# Neural-network predictions for materials that may not exist (not first-principles results)

ML-r²SCAN with HSE06 band edges gives the point defect Li(Mg) in CaMg4GaAuS7 (space group Cc, No. 9) (remark: further charges may be stable) an ε(0/-) − Ev of 0.77 eV.
ML-r²SCAN with HSE06 band edges gives the point defect Fe(Ge) in orthorhombic Ag8GeS6 (remark: further charges may be stable) an ε(0/-) − Ev of 0.62 eV.
ML-r²SCAN with HSE06 band edges predicts that Au on In's site in Cu2InGaO4 (space group P-3m1) (remark: further charges may be stable) has an ε(0/-) − Ev of 1.29 eV.
ML-DD-RSH-CAM gives the point defect Rb(Zn) in ZnGeN2 (space group Pna2_1, No. 33) (remark: further charges may be stable) an ε(0/-) − Ev of 1.82 eV.
ML-r²SCAN with HSE06 band edges predicts that the point defect O(P) in ZnP2 (space group P4_32_12, No. 96) (remark: further charges may be stable) has an ε(0/-) − Ev of 1.28 eV.
ML-hybrid DFT (HSE06) predicts that Mo on Bi's site in Bi2Te3 (space group R-3m) (remark: further charges may be stable) has an ε(0/-) − Ev of 0.67 eV.
ML-r²SCAN+rVV10 with HSE06 band edges gives the point defect Mg(Nd) in KNdS2 (space group R-3m, No. 166) (remark: further charges may be stable; 4f levels left out) an ε(0/-) − Ev of 0.72 eV.
ML-DD-RSH-CAM predicts that Co on Zn's site in ZnGa2S4 (space group I-4) (remark: further charges may be stable) has an ε(0/-) − Ev of 3.34 eV.
ML-r²SCAN with HSE06 band edges predicts that the point defect Mg(La) in perovskite LaRhO3 (remark: further charges may be stable) has an ε(0/-) − Ev of 0.25 eV.
ML-hybrid DFT (HSE06) predicts that Be on S's site in TlTaS3 (space group Pnma) (remark: further charges may be stable) has an ε(0/-) − Ev of 1.13 eV.
ML-hybrid DFT (HSE06) gives Nd on Pd's site in PdC (space group F-43m) (remark: further charges may be stable; 4f levels left out) an ε(0/-) − Ev of 1.06 eV.
ML-r²SCAN with HSE06 band edges gives the point defect Br(Se) in ZnSe (space group F-43m, No. 216) (remark: further charges may be stable) an ε(0/-) − Ev of 2.62 eV.
ML-r²SCAN with HSE06 band edges predicts that the point defect Mg(Pr) in Pr2(HPO3)3·H2O (space group P2_1/c, No. 14) (remark: further charges may be stable; 4f levels left out) has an ε(0/-) − Ev of 1.86 eV.
ML-hybrid DFT (HSE06) gives the point defect Ni(Zr) in SrZr(PO4)2 (space group C2/m, No. 12) (remark: further charges may be stable) an ε(0/-) − Ev of 1.21 eV.
ML-hybrid DFT (HSE06) predicts that Sn on Sb's site in CaZn2Sb2 (space group P-3m1) (remark: further charges may be stable) has an ε(0/-) − Ev of 0.00 eV.
ML-hybrid DFT (HSE06) gives the point defect Sb(Te) in CoGeTe (space group Pbca, No. 61) (remark: further charges may be stable) an ε(0/-) − Ev of 0.00 eV.
ML-hybrid DFT (HSE06) predicts that the point defect N(O) in TiSnO4 (space group Cm, No. 8) (remark: further charges may be stable) has an ε(0/-) − Ev of 1.76 eV.
ML-DD-RSH-CAM gives Au on Mg's site in Mg2PN3 (space group Cmc21) (remark: further charges may be stable) an ε(0/-) − Ev of 2.39 eV.
ML-hybrid DFT (HSE06) predicts that the point defect Li(Ca) in CaZn3O4 (space group Cm, No. 8) (remark: further charges may be stable) has an ε(0/-) − Ev of 0.98 eV.
ML-r²SCAN+rVV10 with HSE06 band edges gives Sn on In's site in CdInPS (space group R3m) (remark: further charges may be stable) an ε(0/-) − Ev of 1.81 eV.
ML-r²SCAN with HSE06 band edges gives the point defect Ag(O) in Ag3CuO2 (space group R-3m, No. 166) (remark: further charges may be stable) an ε(0/-) − Ev of 1.22 eV.
ML-r²SCAN with HSE06 band edges gives H vacancy in NaMgH3 (space group Pnma) (remark: further charges may be stable) an ε(0/-) − Ev of 3.90 eV.
ML-hybrid DFT (HSE06) predicts that the point defect Fe(Si) in SiSeS (space group P2_1/c, No. 14) (remark: further charges may be stable) has an ε(0/-) − Ev of 0.80 eV.
ML-r²SCAN with HSE06 band edges gives Te on O's site in C30H34O8 (space group C2) (remark: further charges may be stable) an ε(0/-) − Ev of 3.81 eV.
ML-hybrid DFT (HSE06) gives the point defect v(As) in Cd2Sn2As3P (space group C2, No. 5) (remark: further charges may be stable) an ε(0/-) − Ev of 0.49 eV.
ML-r²SCAN with HSE06 band edges predicts that the point defect N(O) in CaSO4 (space group Cmcm, No. 63) (remark: further charges may be stable) has an ε(0/-) − Ev of 3.12 eV.
ML-hybrid DFT (HSE06) gives Cr vacancy in Na3ScCr2S6 (space group C2/m) (remark: further charges may be stable) an ε(0/-) − Ev of 0.97 eV.
ML-r²SCAN with HSE06 band edges predicts that the point defect v(S) in PdPt4S5 (space group P4_2/m, No. 84) (remark: further charges may be stable) has an ε(0/-) − Ev of 1.03 eV.
ML-DD-RSH-CAM predicts that the point defect N(Ba) in Ba3Se2S (space group P-3m1, No. 164) (remark: further charges may be stable) has an ε(0/-) − Ev of 2.22 eV.
ML-r²SCAN with HSE06 band edges predicts that the point defect Mg(Al) in ZnAl10O16 (space group R3m, No. 160) (remark: further charges may be stable) has an ε(0/-) − Ev of 1.38 eV.
ML-r²SCAN with HSE06 band edges gives Si on Ga's site in Ga4TiO8 (space group C2/m) (remark: further charges may be stable) an ε(0/-) − Ev of 4.21 eV.
ML-hybrid DFT (HSE06) gives N on O's site in Ga3IO8 (space group P2) (remark: further charges may be stable) an ε(0/-) − Ev of 2.28 eV.